Calculated results with some random noise added

[approximate DFT-HSE06] monoclinic HfO2 [P21/c], In on Hf's site next to Nb on Hf's site: E(2-/1-) - E_VBM = 4.92 eV